At the ML-DD-RSH-CAM level, a P-site vacancy (V_P) in BaGe2P2 (P4_2mc) (remark: further charges may be stable) shows a (+/0) level relative to the valence band maximum of 0.60 eV. At the ML-HSE06 level, a Te antisite on the Hg site (Te_Hg) in Hg9Sr2BaTe12 (Fm-3m) (remark: further charges may be stable) shows a (+/0) level relative to the valence band maximum of 0.36 eV. At the ML-DD-RSH-CAM level, an interstitial H atom (H_i) in In2SrO4 (Fd-3m) (remark: further charges may be stable) shows a (+/0) level relative to the valence band maximum of 4.59 eV. At the ML-r2SCAN with HSE06 band edges level, C on O's site in SrGeV2O8 (C2/c) (remark: further charges may be stable) shows a (+/0) level relative to the valence band maximum of 3.24 eV. At the ML-HSE06 level, a W dopant on a Ta site (W_Ta) in weberite-type TaY3O7 (C222_1) (remark: further charges may be stable) shows a (+/0) level relative to the valence band maximum of 3.22 eV. According to ML-HSE06, a Sm dopant on a Cd site (Sm_Cd) in GaCdON (Pca2_1) (remark: further charges may be stable; 4f levels left out) has a (+/0) level relative to the valence band maximum of 1.63 eV. At the ML-DD-RSH-CAM level, an O-site vacancy (V_O) in ZrZn2O4 (P4_122) (remark: further charges may be stable) shows a (+/0) level relative to the valence band maximum of 4.15 eV. At the ML-DD-RSH-CAM level, an O-site vacancy (V_O) in HfLa2O5 (C2/c) (remark: further charges may be stable) shows a (+/0) level relative to the valence band maximum of 5.22 eV. According to ML-HSE06, a Ga antisite on the O site (Ga_O) in Rh2Ga2In2Se5O4 (Cc) (remark: further charges may be stable) has a (+/0) level relative to the valence band maximum of 0.92 eV. According to ML-r2SCAN with HSE06 band edges, a Th antisite on the Tc site (Th_Tc) in TcThBa2O6 (Fm-3m) (remark: further charges may be stable) has a (+/0) level relative to the valence band maximum of 0.50 eV. According to ML-DD-RSH-CAM, interstitial H in Al2S2Se (R-3m) (remark: further charges may be stable) has a (+/0) level relative to the valence band maximum of 1.75 eV. At the ML-r2SCAN with HSE06 band edges level, a Gd dopant on a Sc site (Gd_Sc) in AlSc3O6 (P-1) (remark: further charges may be stable; 4f levels left out) shows a (+/0) level relative to the valence band maximum of 0.61 eV. At the ML-DD-RSH-CAM level, a Te-site vacancy (V_Te) in InSc3Te6 (Cmc2_1) (remark: further charges may be stable) shows a (+/0) level relative to the valence band maximum of 0.97 eV. According to ML-r2SCAN with HSE06 band edges, Al vacancy in LaAlV2O8 (P-3m1) (remark: further charges may be stable) has a (+/0) level relative to the valence band maximum of 1.28 eV. According to ML-r2SCAN+rVV10 with HSE06 band edges, C on O's site in NiO2 (P-3m1) (remark: further charges may be stable) has a (+/0) level relative to the valence band maximum of 1.40 eV. According to ML-r2SCAN with HSE06 band edges, a Sc interstitial (Sc_i) in ScRbS2 (P-3m1) (remark: further charges may be stable) has a (+/0) level relative to the valence band maximum of 2.55 eV.